Task: estimate the ML-DFT (r2SCAN) result for Y2ZnTiO6 (Ia-3, no. 206) (calculated at 300 K).
Answer: lattice thermal conductivity κ_l in the absence of isotopic disorder 3.03 W m-1 K-1

Task: estimate the ML-DFT (r2SCAN) result for Mg2GaSbN4 (Pmn2_1, no. 31) (temperature: 300).
Answer: average LTC at 300 K excluding isotope scattering, from r2SCAN Boltzmann transport calculations 66 W m-1 K-1

Q: What does ML-DFT (r2SCAN) give for C6H9N3O5S (Cc, no. 9) (temperature: 300)?
A: The average LTC at 300 K excluding isotope scattering, from r2SCAN Boltzmann transport calculations is 1.25 W m-1 K-1.

Q: What does ML-r2SCAN+rVV10 give for Cs2SiS4 (C2/m, no. 12) (calculated at 300 K)?
A: The lattice thermal conductivity κ_l in the absence of isotopic disorder is 0.78 W m-1 K-1.

Q: What does ML-r2SCAN+U give for MnMgO2 (R-3m, no. 166) (calculated at 300 K)?
A: The lattice thermal conductivity κ_l in the absence of isotopic disorder is 13.8 W m-1 K-1.

Task: estimate the ML-DFT (r2SCAN) result for Ga3Si5As3C2O23 (P-1, no. 2) (calculated at 300 K).
Answer: lattice thermal conductivity κ_l in the absence of isotopic disorder 3.4 W m-1 K-1

Q: What does ML-r2SCAN+rVV10 give for AlGaSe3 (F-43m, no. 216) (calculated at 300 K)?
A: The lattice thermal conductivity κ_l in the absence of isotopic disorder is 7.2 W m-1 K-1.

Task: estimate the ML-DFT (r2SCAN) result for CaAl2HfO6 (Pnnm, no. 58).
Answer: average LTC at 300 K excluding isotope scattering, from r2SCAN Boltzmann transport calculations 6.0 W m-1 K-1

Task: estimate the ML-DFT (r2SCAN) result for ordered Al0.25Ga0.75N (P6_3mc, no. 186).
Answer: average LTC at 300 K excluding isotope scattering, from r2SCAN Boltzmann transport calculations 159 W m-1 K-1

Q: What does ML-r2SCAN+rVV10 give for ordered In0.875Al0.125As (F-43m, no. 216)?
A: The average LTC at 300 K excluding isotope scattering, from r2SCAN Boltzmann transport calculations is 16.9 W m-1 K-1.

Task: estimate the ML-DFT (r2SCAN) result for NaMgInAs2 (P2/m, no. 10) (temperature: 300).
Answer: average LTC at 300 K excluding isotope scattering, from r2SCAN Boltzmann transport calculations 1.73 W m-1 K-1

Q: What does ML-DFT (r2SCAN) give for Cd4SeS3O16 (Immm, no. 71) (calculated at 300 K)?
A: The lattice thermal conductivity κ_l in the absence of isotopic disorder is 1.17 W m-1 K-1.

Task: estimate the ML-r2SCAN+rVV10 result for ZnBeS2 (I-42d) (temperature: 300).
Answer: average LTC at 300 K excluding isotope scattering, from r2SCAN Boltzmann transport calculations 23.1 W m-1 K-1

Q: What does ML-r2SCAN+rVV10 give for LaP7 (P2_1/c, no. 14)?
A: The average LTC at 300 K excluding isotope scattering, from r2SCAN Boltzmann transport calculations is 3.5 W m-1 K-1.

Q: What does ML-r2SCAN+rVV10 give for Pr2PtS5 (Pbam, no. 55) (calculated at 300 K)?
A: The lattice thermal conductivity κ_l in the absence of isotopic disorder is 3.9 W m-1 K-1.

Task: estimate the ML-DFT (r2SCAN) result for ZnSiAs2 (I-42d).
Answer: average LTC at 300 K excluding isotope scattering, from r2SCAN Boltzmann transport calculations 23.3 W m-1 K-1